These calculated values have been blurred a little, so none is exact

Crystal	Symmetry	System	Theory	Remark	Result
HZO	Pc	carbon-vacancy pair (C_{O}–V_{O}), atomically ordered alloy	approximate hybrid DFT (HSE06)	the host may rearrange around C_O–v_O(+8); C_O–v_O(+8) may not be converged; the host may rearrange around C_O–v_O(+6); C_O–v_O(+6) may not be converged	charge-state transition level (8+/6+) referenced to the VBM 2.93 eV
4H-SiC	P63mc	Be on Si's site next to N on C's site	approximate hybrid DFT (HSE06)	-	binding energy of the complex (positive = bound) for Be_{Si}[2−] + N_{C}[+] -> (Be_{Si}-N_{C})[−] 1.94 eV